The following values are all machine-learning estimates of the named functional's results, rather than calculations or measurements. Some random noise has been added.

The ML-r2SCAN result for the best-site segregation energy (interface minus semiconductor interior) of one Zn atom in place of a host Si atom sitting between the Y5Ge3 film and the Si(111) surface (remark: an idealized interface) is -2.3 eV.
ML-r2SCAN puts the best-site segregation energy for the H_i defect where VN meets Si(110) (remark: an idealized interface) at -1.4 eV.
ML-r2SCAN predicts the minimum segregation energy (interface minus semiconductor interior, at the most favourable site) for B on a host lattice site at the boundary between Si(110) and a film of V3Sn (remark: an idealized interface) to be -1.6 eV.
We consider a single H interstitial at the interface that Si(111) forms with VN (rock salt) (remark: an idealized interface), for which the ML-r2SCAN segregation energy per atom (most stable interface position minus a position inside the semiconductor) is -0.8 eV.
For the interfacial dopant segregation energy for Se at a site normally held by Si at the interface of Si(111) with an overlayer of Ta2Co (remark: an idealized interface), the ML-r2SCAN value is -2.0 eV.
The short answer is that the ML-r2SCAN best-site segregation energy (interface minus semiconductor interior) for the Mo3Ge/Si(001) heterointerface hosting the Hf_i defect (remark: an idealized interface) is -3.84 eV.
Entry for interstitial Li in the interfacial region of NbGe2/Si(111) (remark: an idealized interface): ML-r2SCAN best-site segregation energy (interface minus semiconductor interior) = -1.32 eV.
Density functional theory with ML-r2SCAN puts the segregation energy per dopant atom for N occupying one Si site at an interface site in the HfGe2 (C49)/Si(001) stack (remark: an idealized interface) at about -1.6 eV.
Method: ML-r2SCAN; property: segregation energy; structure: an extra Al atom between lattice sites at the junction of MoSi2 (MoSi2 type) and Ge(111) (remark: an idealized interface); value: -2.3 eV.
